At the ML-DFT (r2SCAN) level, F in the Al matrix (T = 550 K) shows a free energy of segregation to grain boundaries of -0.76 eV.
At the ML-r2SCAN+U level, Mg3ZnV4F16 (Cmm2) shows an estimated band gap of 2.09 eV.
At the ML-DFT (r2SCAN) level, SnSiF$_{6}$ (Fm$\bar{3}$m, cubic) shows an estimated band gap of 5.34 eV.
At the ML-DFT (r2SCAN) level, InMg$_{2}$PN$_{4}$ (Pmn2$_{1}$, orthorhombic) shows a formation energy of -0.87 eV per atom.
At the ML-DD-RSH-CAM level, a silver antisite on the selenium site in AgSbTeSe (P3m1, trigonal) (remark: further charges may be stable) shows a transition level above valence band (0/-1) of 0.34 eV.
At the ML-DFT (r2SCAN) level, Al$_{9}$Mn$_{20}$Mg$_{6}$Si$_{20}$ (Cmm2, orthorhombic) shows a bulk modulus of 108 GPa.
According to ML-DFT (r2SCAN), a Ta$_{3}$Sn contact to In$_{2}$AsP(110) has an interface energy of 0.56 J/m².
At the ML-PBE0 level, Ru$_{2}$Al$_{4}$Be$_{2}$Ti$_{3}$O$_{18}$ (Cmc2$_{1}$, orthorhombic) shows an estimated band gap of 3.05 eV.